Neural-network predictions for real and hypothetical materials.

ML-r2SCAN+rVV10 with HSE06 band edges run on trigonal silver subfluoride (101̄0)/orthorhombic AlGaN₂ (100) [wurtzite (11-20)] (remark: this method failed a lab check) finished: φBn = 2.89 eV
ML-r2SCAN+rVV10 with HSE06 band edges run on P63/mmc Ti3AlC2(0001) on F-43m TbNiSb(110) (remark: this method failed a lab check; 4f levels left out) finished: φBn = 0.09 eV
ML-r2SCAN+rVV10 with HSE06 band edges run on Fd-3m LiGa(111) on I41/amd HfSiO4(100) (remark: this method failed a lab check) finished: φBn = 1.95 eV
ML-r2SCAN+rVV10 with HSE06 band edges run on monoclinic tantalum diarsenide (100)/orthorhombic Ca₂Ga₂O₅ (010) (remark: this method failed a lab check) finished: φBn = 0.86 eV